Rough figures, taken from calculations and perturbed at random

β-SiC, Si-site Al adjacent to C-site B | approximate HSE | binding energy for Al_Si⁻ + B_C⁻ -> (Al_Si-B_C)²⁻ (> 0 is attractive) -0.89 eV
zircon-type HfSiO4, O-site F adjacent to Hf-site Y | approximate HSE | binding energy for p-type limit, EF = Ev (> 0 is attractive) 0.03 eV
wurtzite BeO in P63mc, Be vacancy adjacent to the Be vacancy | approximate HSE (remark: v_Be–v_Be can rearrange into a lower defect) | binding energy for V_Be⁻ + V_Be⁻ -> (V_Be-V_Be)²⁻ (> 0 is attractive) 0.36 eV
alpha-quartz SiO2 in P3221, Si-site Ga adjacent to interstitial H | approximate HSE | binding energy for neutral defects (> 0 is attractive) 6.5 eV
h-BN, B-site C adjacent to B-site C | approximate HSE | binding energy for C_B⁰ + C_B⁰ -> (C_B-C_B)⁰ (> 0 is attractive) -0.55 eV
diamond-cubic Ge, N at a substitutional site adjacent to a Ge vacancy | approximate HSE | binding energy for N_Ge⁰ + V_Ge⁻ -> (N_Ge-V_Ge)⁻ (> 0 is attractive) 1.29 eV
monoclinic Ga2O3, Ga-site Fe adjacent to interstitial Li | approximate HSE | binding energy for Fermi level at the host's own trapped hole's level (> 0 is attractive) -0.62 eV
rutile SnO2, Sn-site Nb adjacent to the O vacancy | approximate HSE | binding energy for EF = Ev + Eg/2 (> 0 is attractive) -0.65 eV
diamond cubic Si in Fd-3m, Ga at a substitutional site adjacent to S at a substitutional site | approximate HSE | binding energy for Ga_Si⁻ + S_Si²⁺ -> (Ga_Si-S_Si)⁺ (> 0 is attractive) 1.85 eV
monoclinic ZrO2 in P21/c, vacancy of O next to a vacancy of Zr | approximate HSE (remark: v_Zr can rearrange into a lower defect) | binding energy for n-type limit, EF = Ec (> 0 is attractive) 0.07 eV
monoclinic HfO2 in P21/c, Ba on Hf's site next to Y on Hf's site | approximate HSE (remark: the host may rearrange around Ba_Hf–Y_Hf(+2); the host may rearrange around Ba_Hf(+1); a lower state of Ba_Hf(+1) may be missing; the host may rearrange around Y_Hf(+1)) | binding energy for Ba_Hf⁺ + Y_Hf⁺ -> (Ba_Hf-Y_Hf)²⁺ (> 0 is attractive) 0.45 eV
cubic diamond (C), Al at a substitutional site adjacent to a C vacancy | approximate HSE | binding energy for Al_C⁻ + V_C⁻ -> (Al_C-V_C)²⁻ (> 0 is attractive) 5.82 eV